# Properties predicted by machine learning for known or invented materials (not simulated directly)

1. InGaAs<sub>2</sub>(110)/Sc<sub>5</sub>Sn<sub>3</sub> interface: ML-r2SCAN meta-GGA interfacial energy -0.85 J/m2
2. zinc oxide (0001)/lead interface: ML-r2SCAN meta-GGA interfacial energy 0.84 J/m2
3. InGaP<sub>2</sub>(001)/copper monotelluride interface: ML-r2SCAN meta-GGA interfacial energy 0.38 J/m2
4. Gd3Si5 on ZnSe(110): ML-r2SCAN meta-GGA interfacial energy -0.61 J/m2
5. zinc selenide (001)/ZrBi interface: ML-r2SCAN meta-GGA interfacial energy -0.03 J/m2
6. Ta2Se on β-Ga2O3(100): ML-r2SCAN meta-GGA interfacial energy -0.64 J/m2
7. germanium(100)/scandium monoselenide interface: ML-r2SCAN meta-GGA interfacial energy 0.36 J/m2
8. zinc telluride (110)/hafnium monosilicide interface: ML-r2SCAN meta-GGA interfacial energy 1.03 J/m2
9. silicon(100)/Mn<sub>2</sub>Ga<sub>5</sub> interface: ML-r2SCAN meta-GGA interfacial energy 1.63 J/m2
10. 4H-SiC(0001)/Sc<sub>3</sub>In interface: ML-r2SCAN meta-GGA interfacial energy 0.51 J/m2
11. Yb3Ge5 on InP(110): ML-r2SCAN meta-GGA interfacial energy 0.14 J/m2
12. VRh3 on BAs(110): ML-r2SCAN meta-GGA interfacial energy 0.96 J/m2
13. aluminum nitride (000-1)/Rh<sub>2</sub>Ge interface: ML-r2SCAN meta-GGA interfacial energy 2.22 J/m2
14. zinc telluride (110)/lithium interface: ML-r2SCAN meta-GGA interfacial energy -3.66 J/m2
15. silicon(100)/palladium interface: ML-r2SCAN meta-GGA interfacial energy -3.99 J/m2
16. Ga<sub>2</sub>AsP(110)/titanium diboride interface: ML-r2SCAN meta-GGA interfacial energy 2.01 J/m2
17. germanium(110)/potassium interface: ML-r2SCAN meta-GGA interfacial energy 0.18 J/m2
18. Zr5Si3 on CdS(0001): ML-r2SCAN meta-GGA interfacial energy -0.82 J/m2
19. O-terminated diamond(100)/titanium disilicide interface: ML-r2SCAN meta-GGA interfacial energy -3.87 J/m2
20. Fe on BeTe(110): ML-r2SCAN meta-GGA interfacial energy 3.59 J/m2
21. InP3 on AlGaSb2(001): ML-r2SCAN meta-GGA interfacial energy 0.61 J/m2
22. boron phosphide (001)/Zr<sub>2</sub>Rh interface: ML-r2SCAN meta-GGA interfacial energy 0.19 J/m2
23. PtTe on Ga2AsP(110): ML-r2SCAN meta-GGA interfacial energy 0.51 J/m2
24. germanium(111)/HfZn<sub>2</sub> interface: ML-r2SCAN meta-GGA interfacial energy 0.43 J/m2
25. gallium arsenide (100)/dihafnium silicide interface: ML-r2SCAN meta-GGA interfacial energy 0.53 J/m2
26. InAlP<sub>2</sub>(110)/pentaniobium trisilicide interface: ML-r2SCAN meta-GGA interfacial energy 1.09 J/m2
27. Hf3Si2 on GaN(10-10): ML-r2SCAN meta-GGA interfacial energy 0.56 J/m2
28. SiGe(110)/LaRu<sub>2</sub> interface: ML-r2SCAN meta-GGA interfacial energy -1.34 J/m2
29. AlGaN<sub>2</sub>(10-10)/iridium ditelluride interface: ML-r2SCAN meta-GGA interfacial energy 1.93 J/m2
30. silicon(110)/TiPt<sub>8</sub> interface: ML-r2SCAN meta-GGA interfacial energy -1.78 J/m2
31. aluminum phosphide (001)/nickel interface: ML-r2SCAN meta-GGA interfacial energy 0.46 J/m2
32. aluminum nitride (0001)/ZrAg interface: ML-r2SCAN meta-GGA interfacial energy 1.79 J/m2